A fitted model's guesses for possibly hypothetical materials (not simulated directly)

1. Ta–Bi–Te–O glass (16.1 at.% Ta, 13.5 at.% Bi, 3.3 at.% Te and 67.1 at.% O): ML-r2SCAN+rVV10 (remark: a learned potential made the glass) ΔE_f -2.29 eV per atom